Machine-learning estimates, not calculations

Crystal; Symmetry; System; Functional; Result
monoclinic gallium(III) oxide; -; interstitial Cu complexed with Br replacing O (Cu_i–Br_O); ML-estimated HSE06 hybrid DFT; association energy (Br_O^+ + Cu_i^- → (Br_O–Cu_i)^0, isolated defects minus complex) 0.78 eV
monoclinic hafnia; P21/c; interstitial N complexed with Re replacing Hf (N_i–Re_Hf); ML-predicted HSE06 hybrid DFT; association energy (Re_Hf^0 + N_i^- → (Re_Hf–N_i)^-, isolated defects minus complex) 1.21 eV